Neural-network predictions for known or invented materials (not calculations)

Formula & Symmetry & Theory & Result \\
\hline
Ra2CrMoO6 & Fm-3m & ML-r2SCAN+U & hole mass 2.27 m_e \\
KAg2InCl6 & R3, No. 146 & ML-r2SCAN+rVV10 & hole mass 3.06 m_e \\
silver ditungstate (Ag2W2O7) & P-1, No. 2 & ML-r²SCAN & hole mass 2.87 m_e \\
C6H4Cl4GaBrSTe & P-1 & ML-r2SCAN+rVV10 & hole mass 4.5 m_e \\
Li3TaTe4 & I-42m, No. 121 & ML-r2SCAN+rVV10 & hole mass 0.96 m_e \\
Ba4RhIr2O10 & Cmc21, No. 36 & ML-r²SCAN & hole mass 5.9 m_e \\
Mg2GaF7 & Pnma, No. 62 & ML-r²SCAN & hole mass 15.3 m_e \\
CsNa2PS4 & I-42m, No. 121 & ML-r2SCAN+rVV10, averaged at 300 K & mean hole mass 2.36 mₑ \\
Cs2RbOCl & Cmcm, No. 63 & ML-r2SCAN+rVV10 & hole mass 3.24 m_e \\
Rb3(PO4)2 & P1 & ML-r²SCAN & hole mass 23.4 m_e \\
BaIrCl5 & C2/c, No. 15 & ML-r2SCAN+rVV10 & hole mass 3.4 m_e \\
Ba3Bi2Te2S4 & R-3m & ML-r2SCAN+rVV10 & hole mass 0.96 m_e \\
Ba4Sb2S & I-42d, No. 122 & ML-r2SCAN+rVV10 & hole mass 0.73 m_e \\
LiLuNiSn & F-43m & ML-r²SCAN & hole mass 0.289 m_e \\
ZrCrWSeO10 & P-1, No. 2 & ML-r²SCAN & hole mass 9.0 m_e \\
La2MgCd6Fe6O19 & R32, No. 155 & ML-r²SCAN & hole mass 1.81 m_e \\